Surrogate-model predictions for real and hypothetical materials:

ML-r2SCAN with HSE06 band edges gives Nb_Ti in O7 Sr3 Ti2 (No. 139) (in the growth limit that most favours this defect) (remark: further charges may be stable) a defect formation energy with E_F halfway between the VBM and CBM of -1.05 eV.
an ML model of the study of a defect (r2SCAN+rVV10, against HSE06's band edges) predicts that interstitial H in K3SbO (P-1) (remark: further charges may be stable) has a formation energy of the defect with the Fermi level at mid-gap, under growth conditions that favour it of 0.96 eV.
ML-r2SCAN with HSE06 band edges gives O_N in Al5 C3 N1 (No. 194) (in the growth limit that most favours this defect) (remark: further charges may be stable) a defect formation energy with E_F halfway between the VBM and CBM of 0.03 eV.
ML-r2SCAN with HSE06 band edges predicts that Ag_Cu in Ba1 Cu2 O2 (No. 141) (in the growth limit that most favours this defect) (remark: further charges may be stable) has a defect formation energy with E_F halfway between the VBM and CBM of 0.72 eV.
ML-r2SCAN+rVV10 with HSE06 band edges gives Vac_Te in In1 Sc1 Te3 (No. 156) (in the growth limit that most favours this defect) (remark: further charges may be stable) a defect formation energy with E_F halfway between the VBM and CBM of 1.23 eV.
an ML model of the study of a defect (r2SCAN, against HSE06's band edges) gives As_Ge in C1 Ge1 (No. 186) (remark: further charges may be stable) a formation energy of the defect with the Fermi level at mid-gap, under growth conditions that favour it of 1.13 eV.
an ML model of the study of a defect (r2SCAN+rVV10, against HSE06's band edges) gives Brᵢ in Al1 As1 Li1 Se4 (No. 7) (remark: further charges may be stable) a formation energy of the defect with the Fermi level at mid-gap, under growth conditions that favour it of 1.43 eV.
ML-r2SCAN with HSE06 band edges predicts that interstitial P in Ba7Li7CdP9 (R3m) (in the growth that favours it most) (remark: further charges may be stable) has a defect formation energy with E_F halfway between the VBM and CBM of 1.29 eV.
ML-r2SCAN with HSE06 band edges gives interstitial Ra in RaLu2O4 (Pnma) (in the growth that favours it most) (remark: further charges may be stable) a defect formation energy with E_F halfway between the VBM and CBM of 5.75 eV.
ML-r2SCAN with HSE06 band edges gives Vac_Zn in Ca2 O3 Zn1 (No. 44) (in the growth limit that most favours this defect) (remark: further charges may be stable) a defect formation energy with E_F halfway between the VBM and CBM of 2.28 eV.
ML-r2SCAN+rVV10 with HSE06 band edges gives Vac_Pt in Pd1 Pt31 S32 (No. 71) (in the growth limit that most favours this defect) (remark: further charges may be stable) a defect formation energy with E_F halfway between the VBM and CBM of 1.04 eV.
an ML model of the study of a defect (r2SCAN, against HSE06's band edges) gives P_S in Ag1 Ga1 S2 (No. 122) (remark: further charges may be stable) a formation energy of the defect with the Fermi level at mid-gap, under growth conditions that favour it of 0.97 eV.